C6H7BrClN (R3c, no. 161) was studied in ML-r2SCAN+SOC, where its valence-band linear Rashba/Dresselhaus spin-splitting coefficient equals 0.1007 eV Å.